Properties predicted by machine learning for known or invented materials (not simulated directly).

Calculations on amorphous Al85B15 with ML-r²SCAN (remark: a learned potential made the glass) yield a formation energy of 0.08 eV/atom. Calculations on intermetallic ScInV7 (R-3m, No. 166) with ML-r²SCAN yield a predicted band gap of 0.00 eV. With ML-HSE, we obtain for Ti3InS (Cmcm) a predicted band gap of 0.00 eV. Calculations on RhSnSbO6 (P42nm, No. 102) with ML-r2SCAN, quasi-harmonic to first order yield a mean linear thermal expansion at 300 K by r2SCAN of 3.6 10⁻⁶/K.